Machine-learning estimates, not calculations

- Ag (Fm-3m), Cd_Ag bound to a nearest-neighbour Ag vacancy, fcc: surrogate r2SCAN diffusion barrier 0.86 eV
- SrTiO3, interstitial As carrying total charge +3, tetragonal: ML-r2SCAN migration barrier 1.08 eV